These calculated values have been blurred a little, so none is exact.

Result for the (V_Ge + Si_Ge) complex in germanium, approximate HSE06 hybrid DFT level, (1−/2−) double acceptor level above the valence band: 0.54 eV.
For reference, the approximate PBE0 (4−/5−) transition level above the valence band for the (V_Hf + Ta_Hf) complex in ordered Hf0.5Zr0.5O2 (Pc, modeled as an ordered alloy) (remark: Ta_Hf–v_Hf(-4) may not be converged; Ta_Hf–v_Hf(-5) may not be converged) is about 5.0 eV.
The approximate HSE06 hybrid DFT (0/1−) acceptor level above the valence band for the (V_O + Al_Hf) complex in ordered Hf0.5Zr0.5O2 (Pc, modeled as an ordered alloy) is 4.13 eV.
If you need the (2−/3−) triple acceptor level above the valence band for the (W_Hf + Sr_Hf) complex in baddeleyite-type hafnium dioxide, approximate PBE0 gives about 6.27 eV.
In the case of Sc on Hf's site next to a vacancy of O in monoclinic HfO2 (P21/c), the (0/1−) acceptor level above the valence band from approximate HSE06 hybrid DFT is 4.54 eV.
Evaluating the (0/2−) transition level above the valence band for the (F_i + F_i) complex in zincblende Si0.5Ge0.5 (modeled as an ordered alloy) (remark: F_i–F_i(0) can rearrange into a lower defect; at or just beyond a band edge in HSE06) with approximate HSE06 hybrid DFT gives about 1.39 eV.
